Output of a DFT surrogate for known or invented materials (not first-principles results).

We ran ML-DFT-r2SCAN on ScIrIn₅ [P4/mmm, no. 123] and found that its lowest-energy plasmon is 12.5 eV.